Zn2BaAs2 in P-3m1, Se_{As}, under the most favorable growth conditions for the defect by ML-r2SCAN+rVV10 with HSE06 band edges (remark: further charges may be stable) -> formation energy with Fermi level in mid gap 0.9 eV
SnNa2BaS4 in I222, Na_{Ba}, under the most favorable growth conditions for the defect by ML-r2SCAN+rVV10 with HSE06 band edges (remark: further charges may be stable) -> formation energy with Fermi level in mid gap 0.1 eV
Zn2MgO3 in Cc, Li_{Mg}, under the most favorable growth conditions for the defect by ML-r2SCAN with HSE06 band edges (remark: further charges may be stable) -> formation energy with Fermi level in mid gap 0.7 eV
Zn3TeS2 in Cc, Mn_{Zn} by an ML model of the study of a defect (r2SCAN, against HSE06's band edges) (remark: further charges may be stable) -> defect's formation energy in mid-gap, under the growth that favours it 0.0 eV
Al2SnB2O6F2 in I4_1/amd, Sb_{Sn}, under the most favorable growth conditions for the defect by ML-r2SCAN with HSE06 band edges (remark: further charges may be stable) -> formation energy with Fermi level in mid gap 1.3 eV
ZnGa2Te4 (zinc gallium telluride) in I-4, Ga_{i}, under the most favorable growth conditions for the defect by ML-r2SCAN+rVV10 with HSE06 band edges (remark: further charges may be stable) -> formation energy with Fermi level in mid gap 1.8 eV
GeSeCl2 in Pnna, Be on Ge's site by an ML model of the study of a defect (r2SCAN+rVV10, against HSE06's band edges, with one trapped carrier's self-interaction removed) (remark: further charges may be stable) -> defect's formation energy in mid-gap, under the growth that favours it 1.7 eV
TaMg2N3 in C2/m, F_{N}, under the most favorable growth conditions for the defect by ML-r2SCAN with HSE06 band edges (remark: further charges may be stable) -> formation energy with Fermi level in mid gap -0.6 eV
MoZn2O4 in C2/c, Zn_{i}, under the most favorable growth conditions for the defect by ML-r2SCAN with HSE06 band edges (remark: further charges may be stable) -> formation energy with Fermi level in mid gap 1.5 eV
CuMgP in Pnma, C_{P}, under the most favorable growth conditions for the defect by ML-r2SCAN with HSE06 band edges (remark: further charges may be stable) -> formation energy with Fermi level in mid gap 2.9 eV
AlAgP2S6 in Fdd2, F_{S}, under the most favorable growth conditions for the defect by ML-r2SCAN with HSE06 band edges (remark: further charges may be stable) -> formation energy with Fermi level in mid gap 1.4 eV
Ga4CdAs4S in R3m, Li_{Cd}, under the most favorable growth conditions for the defect by ML-r2SCAN with HSE06 band edges (remark: further charges may be stable) -> formation energy with Fermi level in mid gap 0.1 eV